Rough figures, taken from calculations and perturbed at random.

Based on approximate HSE, the donor ionization energy (0/+1) for Ga_Sn in alpha-SnO is estimated at 0.4 eV.
Evaluating the (-2/+1) defect level below the bottom of the conduction band for Hf on La's site next to a vacancy of O in hexagonal La2O3 (P-3m1) with approximate HSE gives about 0.82 eV.
Turning to the Si_As–H_i pair in zinc-blende BAs, the approximate HSE (-2/0) defect level below the bottom of the conduction band amounts to about -0.2 eV.
We report the approximate HSE donor ionization energy (0/+1) for Li_Ga in monoclinic Ga2O3 as about 3.07 eV.
The approximate HSE functional places the (-1/+2) defect level below the bottom of the conduction band for the C_O–Nb_Hf pair in monoclinic HfO2 (P21/c) at 3.09 eV.
Estimated donor ionization energy (0/+1) for the O_N–V_N pair in wurtzite GaN (P63mc) (approximate HSE): about 0.51 eV.
Our approximate HSE estimate of the (-1/+1) defect level below the bottom of the conduction band for the P_Te–V_Zn pair in cubic ZnTe (remark: the host may rearrange around P_Te–v_Zn(+1); P_Te–v_Zn can rearrange into a lower defect) is about 1.63 eV.
The approximate HSE functional places the (+1/+2) defect level below the bottom of the conduction band for the Ga_Al–V_N pair in w-AlN at 4.98 eV.
The value we adopt for the approximate HSE (+3/+4) defect level below the bottom of the conduction band of the Mg_Sc–N_O pair in cubic Sc2O3 (Ia-3) (remark: Mg_Sc–N_O(+4) can rearrange into a lower defect; the host may rearrange around Mg_Sc–N_O(+4)) is about 5.36 eV.
According to approximate HSE, the (-1/0) defect level below the bottom of the conduction band for the Be_B–V_N pair in hexagonal BN equals about 0.9 eV.
